Q: What does ML-DFT-r2SCAN give for monoclinic Sr2V7Mo35N36 (Cm)?
A: The room-temperature resistivity is 87 micro-ohm cm.

Task: estimate the ML-DFT-r2SCAN result for orthorhombic La9Be4Sn2C (Immm).
Answer: room-temperature resistivity 230 micro-ohm cm